Estimates, from a fitted model

# ML-estimated highest phonon frequency [cm⁻¹]; ML-estimated thermal conductivity [W/(m K)]
In6FeZn13S23 is 346 3.6
MgSiS3 is 586 2.9
InLuTe3 is 182 1.0
Pt2Li6O7 is 623 4.5
Ba2NaS2 is 221 4.1
PCl is 492 2.8
cubic Ga2BiSe4 (Fd-3m, #227) is 285 1.0
AlBrO is 847 5.6
Pd0.95Mg0.05 is 233 55
TaSiP is 474 19
AuKCsICl4 is 301 0.36
GaCsH4 is 1811 1.8
Cu6ZnAs2S8 is 387 1.9
Cu3TeO3Cl is 626 0.9
K3FeTi2O7 is 804 2.1
NiFe2Se3.95S0.05 is 280 3.6
La2P2O is 482 2.2
SnAg9Sb3Se13 is 231 0.27
MoO0.54Se1.46 is 588 16
MnTiCa2Si2O10 is 994 2.1
Al2Nd3Cs3Te9 is 272 0.57
CrMnRb3O8 is 971 1.3
MnGe2Se4 is 285 2.1
LiBrO3 is 823 1.4